Surrogate-model predictions

Q: What does surrogate HSE06 give for the Cu interstitial adjacent to Sc substituting for Ge in zinc-blende SiGe (an ordered alloy)?
A: The defect-pair binding energy for Sc_Ge(-1) + Cu_i(+1) → Sc_Ge–Cu_i(0) is 0.68 eV.

Task: estimate the estimated HSE06 result for the nearest-neighbour configuration of the C-on-B substitution and Ge on the B sublattice in c-BN.
Answer: E_B (neutral) 2.21 eV